Properties predicted by machine learning for real and hypothetical materials (not simulated directly)

| compound | method | remark | work of separation [J/m²] |
|---|---|---|---|
| Ga(010) bonded to TaC(001) | ML-r2SCAN+rVV10 | this method failed a lab check | 1.60 |
| Pd(001) bonded to PtSi(111) | ML-r2SCAN+rVV10 | this method failed a lab check | 3.77 |
| Cd(0001) bonded to CaO(110) | ML-r2SCAN+rVV10 | this method failed a lab check | 1.16 |
| Pd(001) bonded to anatase-type TiO2(101) | ML-r2SCAN+rVV10 | this method failed a lab check | 1.07 |
| Pt(001) bonded to ZnO(10−10) | ML-r2SCAN+rVV10 | this method failed a lab check | 1.93 |
| W(110) on SnO2(110) (rutile structure) | ML-r2SCAN+rVV10 | this method failed a lab check | 2.58 |
| Ca(001) on TiN(110) (rock salt structure) | ML-r2SCAN+rVV10 | this method failed a lab check | 2.40 |
| Fe(110) bonded to BaWO4(001) | ML-r2SCAN+rVV10 | this method failed a lab check | 0.98 |
| Sb(0001) bonded to B-terminated Mo2B(001) | ML-r2SCAN+rVV10 | this method failed a lab check | 1.21 |
| Ga(010) bonded to ReB2(10−10) | ML-r2SCAN+rVV10 | this method failed a lab check | 3.15 |
| Ba(110) bonded to Li2SiO3(100) | ML-r2SCAN+rVV10 | this method failed a lab check | 0.44 |
| Rh(111) bonded to Ta3N5(011) | ML-r2SCAN+rVV10 | this method failed a lab check | 2.15 |
| Ir(111) bonded to MoSi2(110) | ML-r2SCAN+rVV10 | this method failed a lab check | 5.07 |
| Be(0001) bonded to CaCO3(10−14) | ML-r2SCAN+rVV10 | this method failed a lab check | 0.55 |
| AgMg(110) on Al2O3(11−20) (corundum structure) | ML-r2SCAN+rVV10 | this method failed a lab check | 1.29 |
| Ni(111) on Ta-ended Ta2B(001) (CuAl2 structure) | ML-r2SCAN+rVV10 | this method failed a lab check | 5.38 |